ML-r²SCAN+rVV10 gives HgCdGeS4 (I-4, tetragonal) an estimated band gap of 1.8 eV. ML-r²SCAN+rVV10 with HSE06 band edges predicts that a trigonal PtS2 (0001)/cubic CsF (100) stack has a valence offset (film less substrate) of 1.3 eV. ML-r²SCAN+rVV10 gives the Ni (100)–1L-HfS2 interface a unrelaxed work of separation of 1.8 J/m². ML-HSE06 predicts that Ca3Co2O6 (R-3c, rhombohedral) has an estimated band gap of 2.7 eV. ML-r2SCAN gives amorphous Si60Fe20Cu15Zr5 oxynitride with 22% N (remark: a learned potential made the glass) a static dielectric constant of 8. ML-r2SCAN gives the Cu3NdSe4 (110) surface (F-43m, cubic) a surface energy of 0.4 J/m². ML-r²SCAN+rVV10 with HSE06 band edges predicts that a triclinic Te3SeO8 (001)/monoclinic BiSe2 (100) stack has a valence offset (film less substrate) of -1.7 eV. ML-r2SCAN predicts that amorphous SiO2/HfO2 with an oxide layer of 50% Sm and 50% Ta (remark: a learned potential made the glass; this method failed a lab check; the HfO2 is largely crystalline) has a threshold shift of -0.25 V. an ML model of a dielectric-dependent hybrid + spin-orbit coupling gives the β-(AlxGa1−x)2O3 (x = 0.25)/β-AlxIn1−xGaO3 (x = 0.75) heterojunction, coherently strained to (001)-oriented β-Al0.75In0.5Ga0.75O3 (remark: this method failed a lab check) a hole barrier from the first layer into the second of 0.1 eV. ML-BEEF-vdW, on RPBE's structures gives the Li2ZnSnSe4 (001) surface (I-42m, tetragonal) an adsorption energy of H by BEEF-vdW of 1.1 eV. ML-r²SCAN+U+rVV10 gives the La2Y2SnO8 (210) surface (Pbcn, orthorhombic) an ionization energy of 5.9 eV. ML-r2SCAN predicts that AlGe2N3 (Pca21, orthorhombic) has an estimated band gap of 2.0 eV. ML-r²SCAN and HSE06 gives Ta2NbB3O12 (I41/amd, tetragonal) a static dielectric constant of 15. ML-r²SCAN+rVV10 predicts that bct In (101) on anosovite-type Ta3N5 (001) (remark: this method failed a lab check) has a work of separation of 1.2 J/m². ML-PBEsol predicts that ErRh2B2C (I4/mmm, tetragonal) has a phonon-limited resistivity at 300 K of 18 μΩ cm. ML-r2SCAN predicts that the (11-1) surface of RuSi (P21/c) has an adsorption energy of H2O by r2SCAN of -0.6 eV.